Task: estimate the ML-r2SCAN+rVV10 result for amorphous 82SnO2·10ZrO2·8ZnO (remark: a learned potential made the glass).
Answer: Young modulus 128 GPa